BaAt$_{2}$ (No. 225) by ML-r²SCAN -> Young's modulus 17.0 GPa
trigonal AlGaN4SiSr (P31, no. 144) by ML-r²SCAN -> Young's modulus 264 GPa